Estimates for ideal, clean interfaces

Crystal  Functional  Remark  Work of separation [J/m²]
Pt (100)/BaNiF6 (11-20) interface  ML-r2SCAN+rVV10  this method failed a lab check: work of separation  1.02
V (110)/CuGaTe2 (110) interface  ML-r2SCAN+rVV10  this method failed a lab check: work of separation  2.51
Pm-3m AuZn(110) on Fd-3m NdMg2(110)  ML-r2SCAN+rVV10  -  2.39
Ti2O (01-11)/FeF2 (101) interface  ML-r2SCAN+rVV10  this method failed a lab check: work of separation  2.24
Cu3NbS4 (110)/TlBr (110) interface  ML-r2SCAN+rVV10  -  0.63
RbHoS2 (0001)/TiS2 (0001) interface  ML-r2SCAN+rVV10  -  0.38
W (110)/Mo-terminated MoB2 (0001) interface  ML-r2SCAN+rVV10  this method has passed no lab check, and failed one on pairs that react  6.25
P6/mmm TaB2(10-11) on Cmcm YSi(010)  ML-r2SCAN+rVV10  -  2.53